CdHf on a ZrO2 substrate | ML-r²SCAN (remark: a learned potential made the glass; this method failed a lab check) | effective work function: 3.7 eV
La4Zn3Si (Pmm2) | ML-r²SCAN+rVV10 | bulk modulus: 50 GPa
CeP2S6 (P42/m, #84) | ML-r²SCAN | electronic permittivity by r2SCAN: 6.4
MoW2Te2Se4 (P-6m2, #187) | ML-r²SCAN+rVV10 | mean electron mass: 0.6 electron masses
Sc2PN3 (I4/mmm, #139), (110) slab | ML-RPBE | adsorption energy of H by RPBE: -0.1 eV
Pnma BaCu2Se2(001) grown on C2/m BaBiO3(010), coincidence cell 3 | ML-r²SCAN+rVV10 (remark: this method failed a lab check) | work of separation: 1.5 J/m²
CsAsBr4 (P-1, #2) | ML-r²SCAN+rVV10 | shear modulus: 5 GPa
GaCoSb6 (C2/m, #12) | ML-r²SCAN+rVV10 | plasma frequency: 1.3 eV
Sn4CuCa23O32 (Cmmm, #65), (110) slab | ML-r²SCAN | surface energy: 0.8 J/m²
monolayer WSi2N4 on Ti2CCl2 | ML-r²SCAN+rVV10 with HSE06 band edges (remark: this method failed a lab check) | electron barrier: 2.0 eV
K2AlSi3O9H (P-1, #2), at 300 kelvin | ML-r²SCAN | isotopically pure lattice thermal conductivity: 1.6 W/(m K)
Al4Sc5Ac5O3 (Cmm2, #35) | ML-r²SCAN | energy of formation: -1.3 eV per atom
Ni3B/H-terminated diamond(110) contact | ML-r²SCAN | interface energy: 1.5 J/m²
HgSr3O4 (R-3, #148), temperature: 300 | ML-r²SCAN | mean lattice thermal conductivity with one isotope of each element at 300 K by the Boltzmann equation in r2SCAN: 2.8 W/(m K)
1L TiS3/Bi(0001) | ML-r²SCAN+rVV10 with HSE06 band edges (remark: this method failed a lab check) | electron barrier: 0.2 eV
P63mc BeO(10-10) on R-3m KLaTe2(10-11) | ML-r²SCAN+rVV10 with HSE06 band edges | valence offset (film less substrate): -3.6 eV
V7Te12 (C2/m, #12) | ML-HSE06 | estimated band gap: 0.0 eV
HgxCd1−xTe (x = 0.625)/CdTe interface, pseudomorphic on GaSb(001) | ML-HSE06 + SOC (remark: this method failed a lab check) | electron barrier from the first layer into the second: 0.8 eV
Pt3Sn(111)/GeO2(100) (rutile type) interface | ML-r²SCAN+rVV10 with HSE06 band edges | electron barrier: -0.1 eV
Au, dilute Ru solute | ML-r²SCAN | heat of solution from its element: 1.4 eV
a-Ta0.53Sr0.37Nb0.1O1.95 | ML-r²SCAN with HSE06's shift (remark: a learned potential made the glass; this method failed a lab check) | estimated Tauc gap: 4.8 eV
ordered Ga0.5Al0.5N (P3m1, #156), silicon incorporated on the nitrogen sublattice, in the growth environment that most promotes this defect | ML-r²SCAN with HSE06 band edges (remark: further charges may be stable) | formation energy with Fermi level in mid gap: 6.9 eV
FeLiK2O3 (Cmme, #67) | ML-r²SCAN | shear modulus: 29 GPa
K0.5Ag0.5TaO3/K0.5Ag0.5NbO3 on SrZrO3(001) | an ML model of a dielectric-dependent hybrid + SOC (remark: this method failed a lab check) | hole barrier from the first layer into the second: -0.2 eV
1L WSSe (Se side down)/NbSe2 | ML-r²SCAN+rVV10 with HSE06 band edges (remark: this method failed a lab check) | electron barrier: 2.0 eV
Ag4SeO4I2 (Pna21, #33) | ML-r²SCAN (remark: without LO-TO splitting) | top optical phonon: 802 cm⁻¹
CsCl (Fd-3m, #227) | ML-r²SCAN (remark: without LO-TO splitting) | top optical phonon: 133 cm⁻¹
BaMg4Al4GeAu4 (P2, #3) | ML-r²SCAN | plasma frequency: 4.0 eV
Gd2Mo2O7 (I41/a) | ML-HSE06 | electronic permittivity: 5.8
Sb2S5 (C2/m, #12) | ML-HSE06 | electronic permittivity: 7.5
1L Sb2Te3/Os(10-10) | ML-r²SCAN+rVV10 with HSE06 band edges (remark: this method failed a lab check) | electron barrier: -0.1 eV
amorphous In50B32P18 oxide | ML-r²SCAN (remark: a learned potential made the glass) | static dielectric constant: 10